Approximate values from a learned model for real and hypothetical materials (not calculations):

1. InP(100)–TaNi3 interface: ML-r2SCAN with HSE06 band edges (remark: this method failed a lab check) electron barrier height 0.41 eV
2. LaMnCo2 (space group R-3m), single Co ↔ La site swap, charge: 0: ML-r²SCAN energy cost of swapping two nearby atoms 3.37 eV
3. YNi3 on In2AsP(001): ML-r²SCAN γ_int -0.64 J/m2
4. Ru3Si4 (space group I4122): ML-r²SCAN estimated electronic band gap 0.00 eV